Rough figures, taken from calculations and perturbed at random

Crystal, Symmetry, System, Theory, Remark, Result
bixbyite Y2O3, -, F_O-O_i complex, approximate HSE06, the host may rearrange around F_O–O_i(+2); the host may rearrange around F_O–O_i(+1), ε(+2/+1) − E_V 0.58 eV
α-GaN, -, C_N substitution, approximate HSE06, the host may rearrange around C_N(+3), ε(+3/+1) − E_V 0.09 eV
monoclinic HfO2, P21/c, Ca on Hf's site next to F on O's site, approximate HSE06, at or just beyond a band edge in HSE06, ε(-1/-2) referenced to the valence band edge 5.41 eV